{"compound": "La2Ni2Sn", "space_group": "Immm", "system": "(001) surface", "method": "ML-r2SCAN", "electron work function [eV]": 1.99}
{"compound": "(110) PdRuO4 surface", "space_group": "No. 65", "method": "ML-r2SCAN", "electron work function [eV]": 6.43}
{"compound": "(71-1) BaTi4Mn9In2Si4 surface", "space_group": "No. 12", "method": "ML-r2SCAN", "electron work function [eV]": 3.63}
{"compound": "(110) V4Mn3W surface", "space_group": "No. 47", "method": "ML-r2SCAN", "electron work function [eV]": 4.48}